Machine-learning estimates, not calculations

| crystal | functional | remark | work of separation [J/m²] |
|---|---|---|---|
| HfW2(111) [Fd-3m]/TiSe2(0001) [P-3m1] interface | estimated r2SCAN+rVV10 | - | 2.6 |
| HfIr3(100) [Pm-3m]/Be(0001) [P6_3/mmc] interface | estimated r2SCAN+rVV10 | - | 5.4 |
| SrNbO3(010) [Pnma]/BaHfN2(001) [P4/nmm] interface | estimated r2SCAN+rVV10 | this method failed a lab check: work of separation | 3.2 |
| I4/mmm TaNi2(001) on I-4 ZnAl2Se4(001) | estimated r2SCAN+rVV10 | this method failed a lab check: work of separation | 1.8 |
| Cmcm Y3Ge4(001) on R-3c IrF3(01-12) | estimated r2SCAN+rVV10 | this method failed a lab check: work of separation | 2.5 |
| TbMg(100) [Pm-3m]/ZnGeN2(010) [Pna2_1] interface | estimated r2SCAN+rVV10 | this method failed a lab check: work of separation | 3.7 |
| TiAl3(112) [I4/mmm]/NbRh3(110) [Pm-3m] interface | estimated r2SCAN+rVV10 | - | 4.6 |
| Tl(0001)/YSi(010) | estimated r2SCAN+rVV10 | this method has passed no lab check, and failed one on pairs that react | 1.3 |
| LiO(10-12) [P6_3/mmc]/Te(10-10) [P3_121] interface | estimated r2SCAN+rVV10 | - | 0.6 |
| Ta(110) [Im-3m]/Nb4N5(001) [I4/m] interface | estimated r2SCAN+rVV10 | - | 3.5 |
| Ir(110) [Fm-3m]/BaAu2P4(001) [Fddd] interface | estimated r2SCAN+rVV10 | this method failed a lab check: work of separation | 3.7 |
| LaRh2(111) [Fd-3m]/ThN(111) [Fm-3m] interface | estimated r2SCAN+rVV10 | - | 2.6 |